Estimates, from a fitted model

For each compound: ML-estimated ion-clamped dielectric constant; ML-estimated band gap [eV]
I41/amd Ti0.99Mg0.01O2 | 5.7, 3.21
PrErO4 | 4.60, 3.88
HgP2Rb4 | 4.83, 1.40
Fe0.891Mn0.099O (Fm-3m, cubic) | 6.0, 1.58
CaV0.44W0.56O3 | 5.9, 0.84
Sr2CF5 | 2.14, 5.65
Fe0.15Co0.85F2 | 2.33, 4.85
CaBe2Sb2 | 10.8, 0.69
Ba2Sr2Cu9Si8O29 | 3.28, 2.70
YFeBi2O6 | 5.5, 1.92
Bi0.51Y0.49PO4 (I41/amd, tetragonal) | 3.59, 4.72
Ba4Sm2Zn2O9 | 4.10, 4.36
Ba3NaI7 | 3.74, 4.80
Li2CrF8 | 2.59, 3.09
Fe1.9Ge1.1O4 | 4.06, 2.23
Zn2ScNO2 | 4.66, 2.97
Al0.73In0.27N | 4.63, 3.87
Ba0.2Pb0.8F2 | 3.01, 5.62
Ti0.58Sc0.42O1.9174 | 5.0, 3.52
HSbGeO5 | 3.26, 4.22
Ge2CO | 6.5, 1.60
Cd3Ge3BAsP6 | 10.5, 1.51
FeI2F | 5.1, 2.34
Fe0.92Cu0.08Sc2Se4 | 7.9, 1.21
Mg0.92Fe0.08O | 3.10, 4.45
SmTaTe4 | 13.1, 0.26
BaB2Fe2O7 | 3.75, 2.24
Cs6K3V2Ga3S14 | 3.92, 2.02
MnBi0.04Sb1.96Te4 | 30.3, 0.17
YBaAsO | 6.9, 1.45
CaTiS3 (Pnma, orthorhombic) | 11.0, 0.83
Mg0.4Hg0.6In2S4 | 6.6, 1.96